Approximate values from a learned model for possibly hypothetical materials (not first-principles results):

zirconium titanium tantalum oxide glass (Zr0.79Ti0.11Ta0.1O2.05) by ML-r2SCAN+rVV10 (remark: a learned potential made the glass) -> elastic modulus 134 GPa
Te-Al-Se glass (20 at.% Al and 9 at.% Se, balance Te) by ML-r2SCAN+rVV10 (remark: a learned potential made the glass) -> elastic modulus 21.3 GPa